Machine-learning estimates for real and hypothetical materials (not calculations):

With ML-r2SCAN meta-GGA, we obtain for the (111) facet of orthorhombic CrGa3V12 in Pmmm a work function of 4.02 eV.

With ML-r2SCAN meta-GGA, we obtain for a neutral Pt vacancy in CrPt5 in C2/m (Pt-rich) a formation energy of 1.00 eV.

Calculations on SrLaAg2 in P4/mmm with ML-r2SCAN meta-GGA yield a plasma frequency ωp of 4.32 eV.

With ML-r2SCAN meta-GGA, we obtain for ZrSnGe in C2/m an average linear thermal expansivity at T = 300 K of 11.5 ×10⁻⁶ K⁻¹.

Calculations on the (101) facet of tetragonal As2Ni4Y in P4_2/mnm with ML-r2SCAN meta-GGA yield a surface energy σ of 1.53 J/m².

Calculations on orthorhombic Cr8In2SSe in Amm2 with ML-r2SCAN meta-GGA yield a room-temperature resistivity of 120 μΩ cm.

With ML-r2SCAN+rVV10, we obtain for lead sulfide (110) grown on aluminum antimonide (110) (remark: this method failed a lab check) a work of separation of 1.15 J/m².

Calculations on the (001) facet of tetragonal Ge2Re2Th in I4/mmm with ML-DFT (PBEsol) yield a surface energy σ of 1.54 J/m².

With an ML model of a dielectric-dependent hybrid + SOC, we obtain for a strontium titanate/Sr0.5Ca0.5HfO3 heterostructure, (001) orientation, at the in-plane lattice constant of LSAT (remark: this method failed a lab check) a ΔEv (first layer relative to the second layer) of 0.65 eV.

With ML-r2SCAN, quasi-harmonic to first order, we obtain for monoclinic BeCa2Ru2Si2 in C2/m a r2SCAN-calculated average linear thermal expansivity at T = 300 K of 9.6 ×10⁻⁶ K⁻¹.

Calculations on potassium aurate (001) grown on zirconium triselenide (001) with ML-r2SCAN+rVV10 (remark: this method failed a lab check) yield a work of separation of 0.36 J/m².

Calculations on rhombohedral CuIO2Ra2 in R-3m with ML-r2SCAN+U+rVV10 yield a shear modulus of elasticity of 13.0 GPa.

Calculations on strontium tungstate (001) deposited on indium phosphide (110) with ML-r2SCAN+rVV10 with HSE06 band edges yield a ΔEv (film relative to the substrate) of -3.32 eV.

Calculations on amorphous SiO2/HfO2 with a mixed-oxide dipole layer (75% Th, 25% Mo) with ML-r2SCAN meta-GGA (remark: a learned potential made the glass; this method failed a lab check; the HfO2 is largely crystalline) yield a change in threshold voltage of -0.314 V.

With ML-HSE06 hybrid DFT, we obtain for monoclinic O12TcY6 in Cm a predicted band gap of 1.75 eV.

Calculations on Ba9Mn2PtS15 in C2221 with ML-r2SCAN and r2SCAN+rVV10 yield an optical dielectric constant of 7.33.

With ML-r2SCAN+rVV10 with HSE06 band edges, we obtain for the ML phosphorene/dicalcium nitride interface (remark: this method failed a lab check) a Schottky barrier height for electrons of 0.34 eV.

With ML-r2SCAN meta-GGA, we obtain for the (010) facet of monoclinic C19H16N4O in Cc (from the bulk band edges) an ionization energy of 5.27 eV.

With ML-r2SCAN+rVV10 with HSE06 band edges, we obtain for R-3m B6O(10-11) on Cmcm InVO4(112) a ΔEv (film relative to the substrate) of 2.35 eV.

Calculations on a Cu(i) center in triclinic C7H5CuN5O3 in P-1 with ML-r2SCAN with HSE06 band edges (remark: further charges may be stable) yield an ε(0/1+) − Ev of 2.49 eV.

With ML-r2SCAN meta-GGA, we obtain for tetragonal CaGa6Zn in P4/mmm a plasma frequency ωp of 5.49 eV.

Calculations on amorphous W80B14Si6 oxynitride with 16% N with ML-r2SCAN with HSE06's shift (remark: a learned potential made the glass; this method failed a lab check) yield a predicted Eg (Tauc) of 3.58 eV.

Calculations on tetragonal BaO5PtY2 in P4/mbm with ML-r2SCAN meta-GGA yield a conduction-band effective mass of 1.07 mₑ.

With ML-r2SCAN with HSE06 band edges, we obtain for a CaAg contact on c-BN(001) (remark: this method failed a lab check) a Schottky barrier height for electrons of 3.10 eV.